These calculated values have been blurred a little, so none is exact

Calculations on the (H_i–Al_Ge) defect complex in quartz-type GeO2 with approximate HSE06 yield a binding energy (positive if they attract) (Al_Ge(0) + H_i(+1) → Al_Ge–H_i(+1)) of 0.07 eV.

With approximate HSE06, we obtain for Cl on C's site next to a vacancy of C in 4H-SiC (P63mc) (remark: Cl_C–v_C(+1) has rearranged away from the named sites) a binding energy (positive if they attract) (Cl_C(+1) + v_C(0) → Cl_C–v_C(+1)) of 2.9 eV.

With approximate HSE06, we obtain for the (Mg_Al–C_N) defect complex in wurtzite AlN a binding energy (positive if they attract) (Fermi level at mid-gap) of -0.64 eV.

With approximate HSE06, we obtain for the (Cl_O–Ag_Zn) defect complex in wurtzite ZnO a binding energy (positive if they attract) (between neutral defects) of 2.06 eV.

With approximate r2SCAN, we obtain for diffusion of interstitial arsenic in zincblende InP (charge state +1) (remark: The lowest form's or the saddle's largest moves, in the smaller cell and then in HSE06, add up to over 0.8 Å, so HSE06's value is less sure) a migration barrier (in all three dimensions) of 0.6 eV.

Calculations on Si on Ga's site next to a vacancy of In in InGaZnO4 (P2/m) (an ordered alloy) with approximate HSE06 (remark: Si_Ga–v_In(+2) can rearrange into a lower defect; the host may rearrange around Si_Ga–v_In(+2); a lower state of Si_Ga–v_In(+2) may be missing; Si_Ga–v_In(+1) can rearrange into a lower defect; the host may rearrange around Si_Ga–v_In(+1); Si_Ga–v_In can rearrange into a lower defect) yield a transition level above valence band (+2/+1) of 0.75 eV.

With approximate HSE06, we obtain for the (Y_Zr–La_Zr) defect complex in HfZrO4 (Pc) (ordered alloy structure) a transition level above valence band (0/-2) of 1.22 eV.

Calculations on the (Ni_i–Ge_Si) defect complex in diamond cubic Si with approximate HSE06 (remark: Ge_Si–Ni_i(+1) is lower with its parts further apart; Ge_Si–Ni_i(0) is lower with its parts further apart) yield a transition level above valence band (+1/0) of 0 eV.